These calculated values have been blurred a little, so none is exact

## baddeleyite-type HfO2, C_O-C_O complex
approximate HSE results
remark: a level of C_O–C_O may be missing
E_bind for C_O⁰ + C_O⁺ ⇌ (C_O–C_O)⁺ (positive if bound): 6.16 eV

## 4H-SiC, Ti_Si-S_C complex
approximate HSE results
E_bind for neutral pair from neutral constituents (positive if bound): 1.64 eV